# Output of a DFT surrogate for known or invented materials (not calculations)

crystal, space group, case, method, remark, result
Ga4 Ni1 Pd2 Sr1, R-3m, -, ML-r²SCAN, -, mean interband ε2 from 800 to 2500 nm 26
Li5Ni4MnO10, P-1, -, ML-r2SCAN+U shifted to the HSE06 gap, -, onset of direct absorption at 1 per μm 2.0 eV
Cs1 F6 Np1 Rb1, P-31c, -, ML-HSE06, -, reflectance below the gap 0.030
As1 Au1 S1, Pca2_1, nitrogen on the sulfur site (N_S), ML-r2SCAN+rVV10 with HSE06 band edges, further charges may be stable, transition level below conduction band (0/-1) 0.5 eV
H3 Hf1 N2 O1 Rb1, Pbca, -, ML-r2SCAN+rVV10, -, volume 12 Å³/atom
Ba6 Cu1 Mg1 O18 Ta4, Pnma, -, ML-r²SCAN, -, formation energy with spin-orbit coupling -3.2 eV/atom
Co2 Cs2 Pd2 Rb1 Se4, C2/c, -, ML-r2SCAN shifted to the HSE06 gap, -, refractive index at 589 nm 3.0
RaNi2(PO4)2, Pmm2, -, ML-r2SCAN+U shifted to the HSE06 gap, -, Abbe number 55